Estimates, from a fitted model

Columns: ML-estimated Debye temperature [K]; ML-estimated polycrystalline bulk modulus [GPa]
TbPt3B | 275 187
Ba8Cu5.2GaGe39.8 | 258 60
LaIn12Fe4 (Im-3, #204) | 248 77
Cr0.4Ru0.6 | 428 250
SrCoBi2 | 175 51
YCr2SiC | 504 140
Bi1.37P0.0275Sb0.5225Pt | 203 122
Ta0.93Zr0.07 | 258 191
Ce3P2O10 | 447 135
Nd0.6Sr0.4CoO3 | 453 157
SmSbPd | 255 91
Nb0.06Ta0.94 | 255 200
Nb5Si0.95Sb2.05 | 344 166
Nb0.7W0.3Se2 | 223 51
K0.95Ni1.86Se1.5S0.5 | 220 39.3
Ni2GeTe3 | 215 53
GaGeTe3 | 181 35.1
AlAs0.7P0.3 (F-43m, #216) | 421 79
Ti3Al0.3Ga0.7 | 445 112
Dy2Si5Ir3 | 331 174
LaCoAl2 (Cmcm, #63) | 312 80
Lu0.85Sm0.15AgCu4 | 269 117
LuIr2B2Ga | 330 215
Cs2Zn3S4 | 226 31.2